Estimates for ideal, clean interfaces

orthorhombic ScGe$_2$(010) deposited on trigonal HfS$_2$(0001) by ML-predicted r²SCAN+rVV10 (remark: this method failed a lab check: work of separation) => interfacial work of separation 1.5 J m-2
Fm-3m TaN(100) on R-3m KErTe2(10-14) by ML-predicted r²SCAN+rVV10 (remark: this method failed a lab check: work of separation) => interfacial work of separation 1 J m-2